Properties predicted by machine learning for known or invented materials (not simulated directly):

compound & symmetry & method & r²SCAN bandgap excluding SOC [eV] \\
\hline
Cs$_5$KF$_6$ & C2/m & ML-r2SCAN meta-GGA & 6.3 \\
Mg2ZnSi4TeS6 & Cc & ML-r2SCAN meta-GGA & 1.9 \\
P$_{12}$H$_{22}$Lu$_2$O$_3$S & Pc & ML-r2SCAN meta-GGA & 2.9 \\
Mg2SnO4 & Pnma & ML-r2SCAN meta-GGA & 3.0 \\
Cs$_2$LiGaF$_6$ & Fm$\bar{3}$m & ML-r2SCAN meta-GGA & 7.4 \\
LuCuThS$_4$ & P4$_1$22 & ML-r2SCAN meta-GGA & 1.4 \\
LiTiO(PO4) & Pnma & ML-r2SCAN meta-GGA & 3.7 \\
AgPtAlO$_4$ & Imma & ML-r2SCAN meta-GGA & 1.4 \\
Ca2SnSiO4I2 & P-1 & ML-r2SCAN meta-GGA & 3.7 \\
Ca8Sn3Ge & Pm-3m & ML-r2SCAN meta-GGA & 0.4 \\
RbSrPS$_4$ & P2$_1$/m & ML-r2SCAN meta-GGA & 3.0 \\
C3H5N3O8 & Cmc21 & ML-r2SCAN meta-GGA & 3.8 \\
SrC2 & Cmce & ML-r2SCAN meta-GGA & 2.3 \\
Fr$_3$Tl$_3$Cd$_3$At$_2$Cl$_{24}$ & Pc & ML-r2SCAN meta-GGA & 1.5 \\
Sn$_{15}$SiH$_{64}$ & P1 & ML-r2SCAN meta-GGA & 4.8 \\
CsSbN$_2$ & C2/c & ML-r2SCAN meta-GGA & 2.0 \\
RbNaMgH$_4$ & R3 & ML-r2SCAN meta-GGA & 4.0 \\
Ca2Zr3O8 & C2/m & ML-r2SCAN meta-GGA & 4.4 \\
C$_4$H$_5$CdN$_2$O$_4$P & P2$_1$/c & ML-r2SCAN meta-GGA & 3.2 \\
Ra$_3$Te$_2$O$_9$ & P6$_3$/mmc & ML-r2SCAN meta-GGA & 3.2 \\
Hf2H3AgN4 & No. 82 & ML-r2SCAN meta-GGA & 2.0 \\
Yb$_2$ScTaO$_6$ & Fm$\bar{3}$m & ML-r2SCAN meta-GGA & 0.2 \\
BaCaMgF$_6$ & P$\bar{3}$1c & ML-r2SCAN meta-GGA & 7.6 \\
Cs4ZnP2 & R-3m & ML-r2SCAN meta-GGA & 1.2 \\
C$_8$H$_{16}$Cl$_2$S$_2$Te & C2/c & ML-r2SCAN meta-GGA & 2.7 \\
C10H23NOZn & P-1 & ML-r2SCAN meta-GGA & 4.3 \\
Be(BrO$_3$)$_2$ & Cc & ML-r2SCAN meta-GGA & 4.6 \\
NaTl$_2$InCl$_4$ & P2/m & ML-r2SCAN meta-GGA & 1.6 \\
CaMgGe2O6 & C2/c & ML-r2SCAN meta-GGA & 4.0 \\
Ac$_4$FeAl$_3$O$_{12}$ & Im$\bar{3}$m & ML-r2SCAN meta-GGA & 2.2 \\
BiCoTeO$_6$ & C2/m & ML-r2SCAN meta-GGA & 1.5 \\
BiON & C2/m & ML-r2SCAN meta-GGA & 1.6 \\